Within ML-r2SCAN meta-GGA, Sr2AcN2Cl (space group Pnma) is found to have a phonon free energy at 298 K of -18 meV/atom.

CdSnSbAs (space group I212121) was studied in ML-r2SCAN+rVV10, where its phonon free energy at 298 K equals -51 meV/atom.